Neural-network predictions for real and hypothetical materials.

monoclinic Bi2ZrBa7O2 in Cm, No. 8 was studied in ML-r2SCAN+rVV10, where its formation energy equals -1.45 eV atom⁻¹. Within ML-r2SCAN+rVV10 with HSE06 band edges, Pt3Sn (111) on top of ZnGa2O4 (001) is found to have a Schottky barrier to the conduction band of 1.52 eV. orthorhombic Sn2Li3KTe10 in C222, No. 21 was studied in an ML model of an optimally tuned hybrid with spin-orbit coupling, where its estimated band-gap energy equals 0.99 eV. CoAl (110) on top of Nb2O5 (100) was studied in ML-r2SCAN+rVV10 (remark: this method failed a lab check), where its W_sep equals 1.33 J m⁻².